Estimated by a model fitted to DFT

cubic Sc2O3, complex of one Cd atom in place of a host Sc atom and the La-on-Sc substitution at nearest-neighbour separation by ML-predicted HSE06 (remark: shallow levels aren't counted) => thermodynamic charge transition level (0/-1) from the valence band 1.06 eV